# Surrogate-model predictions for known or invented materials (not first-principles results)

When the Se–Ta antisite pair in Ta₃₁Sb₄Se₅ (space group P4) (charge: 0) is calculated with ML-DFT (r2SCAN), the energy to exchange two nearby atoms is 1.6 eV. We ran ML-r2SCAN+rVV10 on a stack of two TaRuAs₄ monolayers (remark: this method failed a lab check) and found that its work of separation is 0.44 J/m².